Approximate values from a learned model:

When Y12Fe2Cu3Ni13 (Imm2, No. 44) is calculated with ML-r2SCAN, quasi-harmonic to first order, the direction-averaged linear expansion coefficient α_L(300 K) computed with the r2SCAN functional is 11.9 ppm/K.
We ran ML-r2SCAN, quasi-harmonic to first order on Ga4SbP3 (C2/m) and found that its direction-averaged linear expansion coefficient α_L(300 K) computed with the r2SCAN functional is 6.4 ppm/K.